Please note that all values here are machine-learned estimates of the indicated method's results, not actual calculations or measurements. Some random noise has been added.

Modelling the Ti-Mo pair (Ti(Si)–Mo(i)) in Si-I with estimated DFT-HSE06, one finds that the Eb (neutral pair from neutral constituents, positive = bound) is 1.72 eV.
At the estimated DFT-HSE06 level, the E_bind (neutral pair from neutral constituents, positive = bound) for substitutional magnesium next to substitutional gold in Si is 1.1 eV.
At the estimated DFT-HSE06 level, the total binding energy (neutral cluster relative to all its separate neutral parts, positive if bound) for the Al2N2V complex in α-germanium is about 3.5 eV.
According to estimated DFT-HSE06, the complex binding energy (energy cost of separating the pair) for neutral defects for a defect pair of an interstitial Cu atom and an interstitial Pd atom in diamond-cubic germanium (Fd-3m) equals 0.5 eV.
Question: For a pair made of La on a lattice site and a Co interstitial defect in diamond-cubic Ge (No. 227), what is the complex binding energy (energy released on pairing) for neutral pair from neutral constituents in estimated DFT-HSE06? Answer: about 2.34 eV.
